The (Fe_Li + Li_Fe) defect complex in Fe$_2$CuLi$_3$O$_6$ [C2/m] (charge: 0) was studied in ML-r²SCAN+U, where its total energy change on exchanging the positions of two nearby atoms equals 1.03 eV.
Within ML-r²SCAN, Sc and Hf on each other's sites in Hf2ScTaCo8Ni2Pt [R3m] (charge: 0) is found to have a total energy change on exchanging the positions of two nearby atoms of -0.28 eV.
Te and Zn on each other's sites in MgZn2Be3Te6 [C2] (charge: 0) was studied in ML-r²SCAN, where its total energy change on exchanging the positions of two nearby atoms equals 4.77 eV.
Within ML-r²SCAN, the (Bi_P + P_Bi) defect complex in Bi$_2$PN [C2] (charge: 0) is found to have a total energy change on exchanging the positions of two nearby atoms of 1.00 eV.